Formula  Symmetry  Case  Theory  Remark  Result
Y2MgIn3  P-3m1  (0001) surface  ML-r²SCAN  -  work function φ 3.6 eV
ZnMnTiTa3O12  Cc, No. 9  -  ML-HSE06  -  predicted band gap 2.9 eV
non-crystalline Si0.87Ta0.13O1.71N0.23  -  -  an ML model of a learned potential  -  mass density (ρ) 3.0 g/cm^3
SnAl3Pt4  P21, No. 4  (100)-oriented surface  ML-BEEF-vdW, on RPBE's structures  -  Cl adsorption energy (BEEF-vdW) -1.0 eV
Ge14H20O8  C2  -  ML-r²SCAN+rVV10  -  E_form -0.5 eV atom⁻¹
Ca3Cu2  R-3  (4-3-11) surface  ML-r²SCAN  -  specific surface energy 0.6 J/m^2
IrPO4  C2/c, No. 15  (11-1)-oriented surface  ML-r²SCAN  -  VBM depth below vacuum 6.5 eV
La2Cu3Zn  Fmmm  -  ML-r²SCAN  -  ħω_p 4.1 eV
HfNa2I6  R-3, No. 148  -  ML-HSE06  -  predicted band gap 3.2 eV
CdNaP  Pnma, No. 62  -  ML-r²SCAN  -  total (electronic + ionic) dielectric constant 20
Pt3SnCu8Mg4  Fm-3m, No. 225  -  ML-r²SCAN  without LO-TO splitting  top zone-centre optical mode 278 1/cm
film of MgH2 (110) on BP (111)B  -  -  ML-r²SCAN+rVV10  this method failed a lab check  W_sep 1.4 J/m^2
InTiZrSc  P4/nmm, No. 129  -  ML-r²SCAN  -  ħω_p 2.3 eV
Sn2BeMgP4  I-4, No. 82  Li on the Mg site  ML-HSE06  further charges may be stable  (+/0) defect level above the top of the valence band 0.1 eV
NbLaO4  C2/c, No. 15  W on the Nb site  ML-DD-RSH-CAM  further charges may be stable  acceptor ionization energy (0/−) 5.8 eV
MgSiN2  P21/c, No. 14  (110)-oriented surface, from the bulk band edges  ML-HSE06  -  VBM depth below vacuum 6.0 eV